{"formula": "LiSc(SeO₃)₂", "sg": "#62", "xc": "ML-r²SCAN", "effective mass of holes [m_e]": 2.46}
{"formula": "Sb on O-terminated diamond(001)", "xc": "ML-r2SCAN with HSE06 band edges", "remark": "this method failed a lab check", "Φ_Bn [eV]": 2.89}
{"formula": "amorphous HfO₂–largely disordered TcZr interface", "xc": "ML-r²SCAN", "remark": "a learned potential made the glass; this method failed a lab check", "effective work function [eV]": 3.68}
{"formula": "VO(PO₄)", "sg": "#9", "case": "(111) facet", "xc": "ML-r2SCAN+rVV10", "γ_surf [J m-2]": 0.94}
{"formula": "ZnP₂S₆", "sg": "#15", "case": "nitrogen incorporated on the sulfur sublattice (N_S)", "xc": "ML-r2SCAN with HSE06 band edges", "remark": "further charges may be stable", "(0/−1) CTL above the VBM [eV]": 0.60}
{"formula": "amorphous Hf69Zr31 oxynitride with 40% N", "xc": "ML-r2SCAN+rVV10", "remark": "a learned potential made the glass", "modulus of elasticity [GPa]": 159}
{"formula": "SrHf₀.₇₅Ti₀.₂₅O₃/NaSbO₃ on a (001) SrHf₀.₇₅Ti₀.₂₅O₃ substrate", "xc": "an ML model of a dielectric-dependent hybrid + spin-orbit coupling", "remark": "this method failed a lab check", "valence band offset of SrHf₀.₇₅Ti₀.₂₅O₃ with respect to NaSbO₃ [eV]": 0.20}
{"formula": "Na3LuSc2Mo9O24", "sg": "P-1", "xc": "ML-r²SCAN", "estimated energy gap [eV]": 0.72}